{"compound": "W3Ag on amorphous HfO2", "method": "ML-r2SCAN meta-GGA", "remark": "a learned potential made the glass; this method failed a lab check", "effective metal work function [eV]": 3.9}
{"compound": "VAl on top of amorphous ZrO₂", "method": "ML-r2SCAN meta-GGA", "remark": "a learned potential made the glass; this method failed a lab check", "effective metal work function [eV]": 3.8}
{"compound": "Ta₃Ti on top of amorphous HfSiO₄, with 7 interfacial O atoms per nm²", "method": "ML-r2SCAN meta-GGA", "remark": "a learned potential made the glass; this method failed a lab check", "effective metal work function [eV]": 4.2}
{"compound": "largely disordered LaW on top of amorphous Al₂O₃", "method": "ML-r2SCAN meta-GGA", "remark": "a learned potential made the glass; this method failed a lab check", "effective metal work function [eV]": 3.2}
{"compound": "Sr₃Mn on top of amorphous Al₂O₃, with 4.5 interfacial O atoms per nm²", "method": "ML-r2SCAN meta-GGA", "remark": "a learned potential made the glass; this method failed a lab check", "effective metal work function [eV]": 3.2}
{"compound": "crystalline IrNb on top of amorphous SiO₂", "method": "ML-r2SCAN meta-GGA", "remark": "a learned potential made the glass; this method failed a lab check", "effective metal work function [eV]": 4.3}
{"compound": "RhTa on amorphous HfSiO4", "method": "ML-r2SCAN meta-GGA", "remark": "a learned potential made the glass; this method failed a lab check", "effective metal work function [eV]": 4.3}
{"compound": "crystalline VWN₂ on top of amorphous HfO₂", "method": "ML-r2SCAN meta-GGA", "remark": "a learned potential made the glass; this method failed a lab check", "effective metal work function [eV]": 3.9}
{"compound": "crystalline AuZrN2 on amorphous Al2O3 with 2 O/nm² between them", "method": "ML-r2SCAN meta-GGA", "remark": "a learned potential made the glass; this method failed a lab check", "effective metal work function [eV]": 4.4}
{"compound": "crystalline Hf3Au on amorphous Al2O3 with 4.5 O/nm² between them", "method": "ML-r2SCAN meta-GGA", "remark": "a learned potential made the glass; this method failed a lab check", "effective metal work function [eV]": 3.7}
{"compound": "AlGa on top of amorphous SiO₂", "method": "ML-r2SCAN meta-GGA", "remark": "a learned potential made the glass; this method failed a lab check", "effective metal work function [eV]": 4.1}
{"compound": "LuSn on top of amorphous ZrO₂", "method": "ML-r2SCAN meta-GGA", "remark": "a learned potential made the glass; this method failed a lab check", "effective metal work function [eV]": 3.6}